Predictions of a model fitted to DFT for possibly hypothetical materials (not first-principles results):

When a (1 2 0)-oriented surface of RbGeF3 (Pna2_1) is calculated with ML-DFT (r2SCAN), the ionization energy is 5.87 eV.
When a (11-20)-oriented surface of Nb2As3Mo4 (P-3m1) is calculated with ML-DFT (r2SCAN), the vacuum work function is 4.31 eV.
When a-Si-Hf-B-O-N (cation ratio Si:Hf:B = 76:14:10, N/(N+O) = 0.65) is calculated with ML-r2SCAN+rVV10 (remark: a learned potential made the glass), the E is 170 GPa.
We ran ML-DFT (r2SCAN) on ZrIr3 on InAs(001) and found that its interfacial energy per unit area (γ_int) is 0.75 J/m2.
When Pb6TeO6(BO3)2 (Cmcm) is calculated with ML-r2SCAN+rVV10, the hole effective mass is 2.59 mₑ.
We ran ML-r2SCAN with HSE06's shift on amorphous Si19Ge21Se50S10 (remark: a learned potential made the glass; this method failed a lab check) and found that its estimated Tauc optical gap is 1.70 eV.
When TiCoBe9Si2 (I4/mcm) is calculated with ML-DFT (r2SCAN), the enthalpy of formation is -0.17 eV/atom.
We ran ML-DFT (r2SCAN) on ScB2 (P6/mmm) and found that its ρ(300 K) is 8.3 μΩ-cm.
We ran ML-DFT (r2SCAN) on Y4MgPa3Co9Au3 (Pmmm) and found that its rigidity modulus is 44.1 GPa.
We ran ML-DFT (r2SCAN) on Be3TeS2 (Cc) and found that its high-frequency dielectric constant ε_∞ (r2SCAN) is 5.72.
We ran ML-G0W0 with spin-orbit coupling on AsP (P213) and found that its estimated bandgap is 1.72 eV.
When amorphous Bi14Te66S20 is calculated with ML-DFT (r2SCAN) (remark: a learned potential made the glass), the ε_s is 33.9.